Estimated by a model fitted to DFT

Formula & Symmetry & System & Method & Remark & Result \\
\hline
ZnO & - & Si$_{\mathrm{O}}$-Cu$_{\mathrm{i}}$ & ML-estimated HSE06 & - & complex binding energy for Si$_{\mathrm{O}}$ (q = 0) + Cu$_{\mathrm{i}}$ (q = +1) → (Si$_{\mathrm{O}}$-Cu$_{\mathrm{i}}$) (q = +1) (energy cost of separating the pair) 0.58 eV \\
AlN & - & Hf$_{\mathrm{Al}}$-Ni$_{\mathrm{i}}$ & ML-estimated HSE06 & shallow levels aren't counted & double donor level (+/2+) above E$_{v}$ 1.81 eV \\
polar orthorhombic HfO$_{2}$ & Pca2$_{1}$ & N$_{\mathrm{O}}$-K$_{\mathrm{i}}$ & surrogate HSE06 & shallow levels aren't counted & transition level (4+/6+) below E$_{c}$ 5.14 eV \\
ZrSiO4 & I41/amd & Ag on Zr's site next to Y on Zr's site & ML-estimated HSE06 & - & complex binding energy for Ag$_{\mathrm{Zr}}$ (q = -1) + Y$_{\mathrm{Zr}}$ (q = -1) → (Ag$_{\mathrm{Zr}}$-Y$_{\mathrm{Zr}}$) (q = -2) (energy cost of separating the pair) -0.06 eV \\
anatase TiO$_{2}$ & - & Cl$_{\mathrm{i}}$-Cl$_{\mathrm{i}}$ & ML-HSE06 & - & complex binding energy for neutral pair from neutral constituents (energy cost of separating the pair) 0.32 eV \\
GaN & - & Mo interstitial migration, neutral charge state & ML-predicted HSE06 & - & migration barrier 1.79 eV \\
4H-SiC & P63mc & Ga on Si's site next to vanadium (V, which isn't a vacancy) on Si's site & surrogate HSE06 & - & complex binding energy for Ga$_{\mathrm{Si}}$ (q = -1) + vanadium$_{\mathrm{Si}}$ (q = 0) → (Ga$_{\mathrm{Si}}$-vanadium$_{\mathrm{Si}}$) (q = -1) (energy cost of separating the pair) 0.13 eV \\
alpha-quartz SiO$_{2}$ & - & Se$_{\mathrm{O}}$-Te$_{\mathrm{O}}$ & surrogate HSE06 & - & complex binding energy for Se$_{\mathrm{O}}$ (q = +1) + Te$_{\mathrm{O}}$ (q = +1) → (Se$_{\mathrm{O}}$-Te$_{\mathrm{O}}$) (q = +2) (energy cost of separating the pair) 1.05 eV \\
h-BN & P6$_{3}$/mmc & Ga$_{\mathrm{N}}$-La$_{\mathrm{B}}$ & ML-HSE06 & shallow levels aren't counted & transition level (2+/4+) below E$_{c}$ 5.21 eV \\
rutile GeO2 & P42/mnm & Y on Ge's site next to interstitial H & surrogate HSE06 & - & complex binding energy for neutral pair from neutral constituents (energy cost of separating the pair) 3.91 eV \\
theta-Al$_{2}$O$_{3}$ & - & As$_{\mathrm{O}}$-Ti$_{\mathrm{Al}}$ & surrogate HSE06 & - & complex binding energy for As$_{\mathrm{O}}$ (q = 0) + Ti$_{\mathrm{Al}}$ (q = +1) → (As$_{\mathrm{O}}$-Ti$_{\mathrm{Al}}$) (q = +1) (energy cost of separating the pair) 0.5 eV \\
2H-MoS2 & P63/mmc & Zr on Mo's site next to interstitial H & estimated HSE06 & - & complex binding energy for Fermi level at the conduction band minimum (energy cost of separating the pair) 0.34 eV \\
GaAs & - & Fe$_{\mathrm{Ga}}$-Si$_{\mathrm{As}}$ & ML-estimated HSE06 & shallow levels aren't counted & double acceptor level (2−/−) above E$_{v}$ 1.07 eV \\
GaP & F-43m & Ni migration by the interstitial mechanism, zinc-blende, charge +1 & ML-r2SCAN & - & migration barrier 0.39 eV \\
Si & - & Be$_{\mathrm{Si}}$-F$_{\mathrm{i}}$ & ML-estimated HSE06 & - & complex binding energy for Fermi level in the middle of the gap (energy cost of separating the pair) 1.65 eV \\
zinc blende ZnS & - & Mo interstitial migration, neutral charge state & ML-estimated HSE06 & - & migration barrier 1.14 eV \\